Output of a DFT surrogate (not simulated directly).

According to ML-r²SCAN+U, CrCuBr4 (No. 140) (at T = 300 K) has a kL (no isotope scattering) of 1.04 W/m·K.
At the ML-r²SCAN+rVV10 level, CdSi5As2 (No. 115) (temperature: 300) shows a r2SCAN-BTE orientationally averaged lattice thermal conductivity at 300 K in the isotopically pure limit of 13.2 W/m·K.
At the ML-r²SCAN level, SrCdS2O8 (No. 147) shows a r2SCAN-BTE orientationally averaged lattice thermal conductivity at 300 K in the isotopically pure limit of 1.04 W/m·K.
According to ML-r²SCAN, copper scandium oxide (No. 166) has a r2SCAN-BTE orientationally averaged lattice thermal conductivity at 300 K in the isotopically pure limit of 25.2 W/m·K.
At the ML-r²SCAN+rVV10 level, ZrCrCuS4 (No. 10) (temperature: 300) shows a r2SCAN-BTE orientationally averaged lattice thermal conductivity at 300 K in the isotopically pure limit of 3.3 W/m·K.
According to ML-r²SCAN, MgSr2Li4Si2N6 (No. 12) has a r2SCAN-BTE orientationally averaged lattice thermal conductivity at 300 K in the isotopically pure limit of 4.4 W/m·K.
According to ML-r²SCAN+rVV10, Mo2SiSe4S2 (No. 164) (temperature: 300) has a r2SCAN-BTE orientationally averaged lattice thermal conductivity at 300 K in the isotopically pure limit of 38 W/m·K.
At the ML-r²SCAN level, dizinc titanate (No. 12) shows a r2SCAN-BTE orientationally averaged lattice thermal conductivity at 300 K in the isotopically pure limit of 5.9 W/m·K.